{"compound": "Mg7ZnSi8F40", "space_group": "No. 46", "method": "ML-HSE06, on the structure from r2SCAN+U", "electronic dielectric constant": 1.89}
{"compound": "GdCeH4", "space_group": "No. 141", "method": "ML-DFT-r2SCAN", "predicted bandgap [eV]": 0.00}